# Neural-network predictions for materials that may not exist (not calculations)

At the ML-r2SCAN+U level, AgAs2MoO8 in P-1 (T = 300 K) shows a lattice thermal conductivity without isotope scattering of 1.45 W/(m K).
At the ML-r2SCAN level, ordered AlSb0.75P0.25 in I-42m (temperature: 300) shows a r2SCAN-BTE orientationally averaged lattice thermal conductivity at 300 K in the isotopically pure limit of 36 W/(m K).
At the ML-r2SCAN level, Ca2N3NaSi in P21/c (T = 300 K) shows a lattice thermal conductivity without isotope scattering of 2.99 W/(m K).
At the ML-r2SCAN level, the neodymium manganese gallium selenide Nd3MnGaSe7 in P63 (T = 300 K) shows a lattice thermal conductivity without isotope scattering of 1.17 W/(m K).
According to ML-r2SCAN+rVV10, Br4C6LiO2 in P-1 (T = 300 K) has a lattice thermal conductivity without isotope scattering of 1.37 W/(m K).
At the ML-r2SCAN level, CsK2Nb2O8Y in P-3 (T = 300 K) shows a lattice thermal conductivity without isotope scattering of 1.23 W/(m K).
According to ML-r2SCAN, BO10Sb3Zn4 in R3m (temperature: 300) has a r2SCAN-BTE orientationally averaged lattice thermal conductivity at 300 K in the isotopically pure limit of 1.67 W/(m K).
According to ML-r2SCAN+rVV10, Ge2K4Li2N6Sn in Cm has a r2SCAN-BTE orientationally averaged lattice thermal conductivity at 300 K in the isotopically pure limit of 4.0 W/(m K).
According to ML-r2SCAN+rVV10, Hf2Se6Te in C2/m (T = 300 K) has a lattice thermal conductivity without isotope scattering of 3.5 W/(m K).
According to ML-r2SCAN, the sodium lanthanum yttrium oxide Na12La3YO12 in P21/c (T = 300 K) has a lattice thermal conductivity without isotope scattering of 2.40 W/(m K).
According to ML-r2SCAN, BaCu2Se3SiTe in Pmn21 (temperature: 300) has a r2SCAN-BTE orientationally averaged lattice thermal conductivity at 300 K in the isotopically pure limit of 0.85 W/(m K).
At the ML-r2SCAN level, CaSO4 in P4/n shows a r2SCAN-BTE orientationally averaged lattice thermal conductivity at 300 K in the isotopically pure limit of 3.8 W/(m K).
At the ML-r2SCAN+U level, ZnNb2Te6 in Pbcn (at 300 K) shows a lattice thermal conductivity without isotope scattering of 1.71 W/(m K).
At the ML-r2SCAN+U level, TiGeF6 in P-1 (at 300 K) shows a lattice thermal conductivity without isotope scattering of 1.37 W/(m K).
At the ML-r2SCAN+rVV10 level, the copper iridium sulfide CuIrS2 in P2/m (T = 300 K) shows a lattice thermal conductivity without isotope scattering of 9.8 W/(m K).
At the ML-r2SCAN level, ordered Na2SnBr1.5Cl4.5 in Amm2 shows a r2SCAN-BTE orientationally averaged lattice thermal conductivity at 300 K in the isotopically pure limit of 0.49 W/(m K).
According to ML-r2SCAN, ZnB2O4 in I-4 (temperature: 300) has a r2SCAN-BTE orientationally averaged lattice thermal conductivity at 300 K in the isotopically pure limit of 30.4 W/(m K).
According to ML-r2SCAN, Cs2Ca2SbAsO6 in P21 (temperature: 300) has a r2SCAN-BTE orientationally averaged lattice thermal conductivity at 300 K in the isotopically pure limit of 0.78 W/(m K).
At the ML-r2SCAN level, Na4GeO4 in P-1 (at 300 K) shows a lattice thermal conductivity without isotope scattering of 3.3 W/(m K).
At the ML-r2SCAN+U level, Ni2SiO4 in Pnma (at 300 K) shows a lattice thermal conductivity without isotope scattering of 12.3 W/(m K).
According to ML-r2SCAN+rVV10, ordered BeS0.75Se0.25 in I-42m (temperature: 300) has a r2SCAN-BTE orientationally averaged lattice thermal conductivity at 300 K in the isotopically pure limit of 74 W/(m K).
According to ML-r2SCAN+rVV10, AgCuSe2 in P21/c has a r2SCAN-BTE orientationally averaged lattice thermal conductivity at 300 K in the isotopically pure limit of 0.77 W/(m K).
According to ML-r2SCAN, AgO4PZn in P21/c (T = 300 K) has a lattice thermal conductivity without isotope scattering of 0.95 W/(m K).
At the ML-r2SCAN+rVV10 level, Ag2CdSiTe4 in I-4 shows a r2SCAN-BTE orientationally averaged lattice thermal conductivity at 300 K in the isotopically pure limit of 0.73 W/(m K).